Estimates, from a fitted model

# ML-estimated volume per atom [Å³/atom]; ML-estimated thermal conductivity λ [W m⁻¹ K⁻¹]; ML-estimated bulk modulus [GPa]
DyV6In6: 18.40 4.01 110
GaLi$_{3}$P$_{2}$: 16.35 6.1 49
Al$_{5}$H$_{2}$O$_{11}$Sr$_{2}$: 10.78 2.63 100
trigonal LaNaBaF$_{6}$ [P3]: 15.23 2.32 61
orthorhombic Gd$_{0.99}$Ho$_{0.01}$OI [Pmmn]: 25.5 2.51 37
Cd$_{24}$Gd$_{5}$: 23.1 25.5 57
O$_{10}$H$_{8}$F: 9.40 1.72 14
CoAsPd: 13.49 12.3 160